Surrogate-model predictions

When cubic Dy₂O₃(110) with a cubic NdCd(110) overlayer is calculated with surrogate r2SCAN+rVV10 (remark: this method failed a lab check: work of separation), the work of separation is 1.87 J/m².
We ran surrogate r2SCAN+rVV10 on monoclinic Sr₂Ru₃O₁₀(100) with a rhombohedral Bi₃Se₄(0001) overlayer and found that its work of separation is 0.28 J/m².
When Fm-3m Ni(100) on Fm-3m CdF2(110) is calculated with surrogate r2SCAN+rVV10 (remark: this method failed a lab check: work of separation), the work of separation is 1.33 J/m².
We ran surrogate r2SCAN+rVV10 on Tl(0001) on Ga2O3(010) (β-gallia structure) (remark: this method failed a lab check: a work of adhesion's change between two substrates) and found that its work of separation is 0.92 J/m².
When R-3m B(11-20) on P42/nmc ZrO2(100) is calculated with surrogate r2SCAN+rVV10, the work of separation is 2.53 J/m².
When Fm-3m Co2MnGa(110) on Immm Ti3B4(001) is calculated with surrogate r2SCAN+rVV10, the work of separation is 3.8 J/m².
When cubic LiZnN(110) with a tetragonal Na₂HgO₂(001) overlayer is calculated with surrogate r2SCAN+rVV10, the work of separation is 1.05 J/m².
When tetragonal AlGaAs₂(100) [zincblende (110)] with a cubic Mo(110) overlayer is calculated with surrogate r2SCAN+rVV10 (remark: this method failed a lab check: work of separation), the work of separation is 2.68 J/m².